crystal & symmetry & method & ε$_{∞}$ \\
\hline
Sr$_{2}$MgTeO$_{6}$ & R$\bar{3}$ & ML-HSE06 hybrid DFT & 3.34 \\